Approximate values from a learned model for real and hypothetical materials (not simulated directly).

ML-r2SCAN+rVV10 run on Ga3Se4 (space group P-3m1), (01-11) slab finished: ionization potential (IP) = 5.65 eV
an ML model of a dielectric-dependent hybrid + SOC run on strontium hafnate–BaHf0.25Ge0.75O3 heterointerface grown on Ba0.5Pb0.5ZrO3(001) (remark: this method failed a lab check) finished: barrier height for electrons going from the first layer to the second layer = -2.86 eV